# Values estimated by a neural network (not calculations)

Task: estimate the ML-r2SCAN meta-GGA result for amorphous Zn46B27Ta27 oxide (remark: a learned potential made the glass).
Answer: low-frequency dielectric constant 12.4

Task: estimate the ML-r2SCAN meta-GGA result for PbSm2ZrO7 (Imma).
Answer: shear modulus μ 83 GPa